- CdO2Rb2(001) (space group I4/mmm, No. 139): ML-r2SCAN estimated Eg,surf 1.93 eV